Rough figures, taken from calculations and perturbed at random

When a substitutional W impurity at the Hf site in ferroelectric orthorhombic hafnium dioxide is calculated with approximate hybrid DFT (HSE06), the (1+/0) thermodynamic transition level above the valence band edge is 3.63 eV.